Machine-learning estimates, not calculations

[surrogate HSE06 hybrid DFT] HfO2 (space group Pca2_1), C–F complex (C(Hf)–F(i)): binding energy E_b (neutral pair from neutral constituents, energy cost of separating the pair) = 1.22 eV
[ML-estimated HSE06 hybrid DFT] β-SiC, Ag–Sn complex (Ag(Si)–Sn(C)): binding energy E_b ((Ag(Si)–Sn(C))⁺ formed from Ag(Si)⁰ + Sn(C)⁺, energy cost of separating the pair) = 1.97 eV